Re: ML-estimated band gap of CaIr<sub>0.6</sub>Ru<sub>0.4</sub>O<sub>3</sub>
It's 0.30 electronvolts.
material=C3.25N0.75H10, property=ML-estimated band gap E_g, value=8.98 electron volts
Nominal ML-estimated E_g of Al<sub>2.85</sub>B<sub>4</sub>GdIn<sub>0.15</sub>O<sub>12</sub>: 7.04 eV